# Neural-network predictions for real and hypothetical materials

ML-HSE06 on a learned potential's paths run on monoclinic BiSrO3, V_{Sr} migration, ion charge: 2, path: the easiest finished: activation barrier for hopping = 2.01 eV
ML-r2SCAN+rVV10 run on monolayer SnSe supported on HfTe2 finished: unrelaxed W_sep = 0.33 J/m2